Machine-learning estimates, not calculations

With ML-estimated HSE06, we obtain for Cl on O's site next to interstitial C in m-ZrO2 an association energy for Cl_O(+1) + C_i(+4) → Cl_O–C_i(+5) of -0.32 eV.
Calculations on the Na_Hf-Si_Hf complex in HfO2 (space group Pca21) with ML-predicted HSE06 yield a stabilization energy of the pair in Na_Hf(0) + Si_Hf(0) → Na_Hf–Si_Hf(0) of 1.49 eV.
Calculations on one Hf atom in place of a host Ga atom next to Nb substituting for Ga in wurtzite GaN (space group P63mc) with estimated HSE06 yield a pair binding energy for a Fermi level at mid-gap of -0.75 eV.
Calculations on an extra Al atom between lattice sites and an extra H atom between lattice sites side by side in θ-Al2O3 with ML-estimated HSE06 yield a binding energy of the +4 complex of -1.26 eV.